- cubic Pb2LuMoO6 (Fm-3m): ML-r²SCAN bare plasma frequency ω_pl 2.2 eV
- BiUS (P4/nmm): ML-r2SCAN+rVV10 bare plasma frequency ω_pl 4.1 eV
- tetragonal FePd9Bi2 (P4/mmm): ML-r²SCAN bare plasma frequency ω_pl 2.4 eV
- tetragonal Fe2NiIr (P4/mmm): ML-r²SCAN bare plasma frequency ω_pl 4.7 eV